- Y0.1Ge0.09Te0.81 glass: ML-r²SCAN+rVV10 (remark: a learned potential made the glass) formation energy -0.11 eV/atom
- aluminum strontium oxynitride glass (Sr/(Al+Sr) = 0.23, N/(N+O) = 0.35): an ML model of a learned potential density 3.41 g/cm³
- CrFeO3 (P63/mmc), N on O's site: ML-r²SCAN with HSE06 band edges (remark: further charges may be stable) transition level above valence band (0/-1) 1.37 eV
- Ta4Mn3NbRu4Rh4 (#55): ML-r2SCAN bulk modulus 236 GPa
- silicon aluminum oxynitride glass (Al/(Si+Al) = 0.27, N/(N+O) = 0.83): ML-r2SCAN (remark: a learned potential made the glass) static dielectric constant 8.7
- Ti3HfN (#123): ML-PBEsol bulk modulus 154 GPa
- γ-Bi2MoO6(100) with a rhombohedral NdAlO3(10-14) overlayer: ML-r²SCAN+rVV10 (remark: this method failed a lab check) work of separation 1.91 J/m²
- CuSe2/InAlP2(110): ML-r²SCAN with HSE06 band edges (remark: this method failed a lab check) electron barrier 1.24 eV